Estimated by a model fitted to DFT

R3m Sb2TeSe2(0001) on P63/mmc GaS(0001) | ML-predicted r2SCAN+rVV10 | work of separation 0.2 J m-2